Surrogate-model predictions

When the first-neighbour pair formed by one Lu atom in place of a host Sn atom and a single O vacancy in rutile SnO2 is calculated with ML-predicted HSE06 (remark: shallow levels aren't counted), the thermodynamic charge transition level (+2/+1) from the valence band is 0.08 eV.